Estimated by a model fitted to DFT

estimated r2SCAN+rVV10 run on Im-3m Mo(100) on F-43m YNiBi(110) (remark: this method failed a lab check: work of separation) finished: separation work = 2.8 J/m2
estimated r2SCAN+rVV10 run on cubic ScF3 (100) on top of tetragonal BaZrN2 (001) finished: separation work = 0.4 J/m2
estimated r2SCAN+rVV10 run on cubic V3Sb (100) on top of trigonal La2O3 (0001) (remark: this method failed a lab check: work of separation) finished: separation work = 1.7 J/m2
estimated r2SCAN+rVV10 run on Fm-3m Ir2P(100) on R-3m Al4C3(0001) (remark: this method failed a lab check: work of separation) finished: separation work = 3.5 J/m2
estimated r2SCAN+rVV10 run on orthorhombic WP2 (010) on top of cubic CuAu3 (111) finished: separation work = 1.8 J/m2
estimated r2SCAN+rVV10 run on P4/mbm Nb3B2(111) on Pm-3m Cu3Au(111) finished: separation work = 3.7 J/m2
estimated r2SCAN+rVV10 run on cubic TiPtGe (100) on top of orthorhombic CaNb2O4 (100) finished: separation work = 1.7 J/m2
estimated r2SCAN+rVV10 run on cubic YB12 (111) on top of W (111) (Im-3m) finished: separation work = 5.4 J/m2